Estimates from a network trained on simulations for real and hypothetical materials

ML-r2SCAN predicts that ScBi2Al2 (Pmn2_1, no. 31) has a lowest plasma frequency of 1.90 eV.
ML-r2SCAN gives a BaFe2O3Te(110) slab (Imm2, no. 44) (from the bulk band edges) an electron affinity of 3.48 eV.
ML-r2SCAN predicts that V4Zn2In2SnSe13 (Amm2, no. 38) (temp. 300 K) has a tunnelling percent of conductivity of 6.9.
ML-r²SCAN shifted to the HSE06 gap predicts that Sr3InRhO6 (R-3c, no. 167) has a refractive index at 589 nm (across c) of 2.04.
ML-r2SCAN gives Co3B (P2221) a reflectance (450 nm) of 55.7 %.
ML-r2SCAN predicts that V9SeS3N3 (P4_2/n, no. 86) has a lowest plasma frequency of 1.16 eV.
ML-r2SCAN gives La3Ni4Sn2 (P-3m1, no. 164) a transverse sound speed of 1.69 km/s.
ML-r²SCAN+rVV10 predicts that cobalt dibromide (Ibam, no. 72) (temp. 300 K) has a tunnelling percent of conductivity of 4.6.
ML-r2SCAN predicts that SrNiIrB2 (I-4m2, no. 119) has an absorption of a small sphere in water (400 to 700 nm) of 19.2 μm²/μm³.
ML-r2SCAN gives Zr2O3 (Fdd2) an electronic polarisability of 10.7 Å³ per formula unit.
ML-r²SCAN+rVV10 gives BiCdPSe (P3m1) a Young's modulus of 52 GPa.
ML-r²SCAN+U gives CeB4O6(OH)2I (Cc) a highest longitudinal phonon frequency at gamma of 3718 cm-1.
ML-r²SCAN + spin-orbit coupling gives BaCa2MoN4 (Pbca, no. 61) a valence spin splitting coefficient α of 0.0000 eV Å.
ML-r²SCAN+rVV10 predicts that rhombohedral Bi2Te2Se(0001) on top of tetragonal FePd(100) has a shortest distance across of 2.62 Å.
ML-r2SCAN gives SrNd4Hf2ZnO12 (P2_1/c, no. 14) (temp. 300 K) a lattice thermal diffusivity of 0.83 mm²/s.
ML-r²SCAN + spin-orbit coupling gives C12H11NO3S2 (P-1, no. 2) a r2SCAN gap with the coupling of 2.37 eV.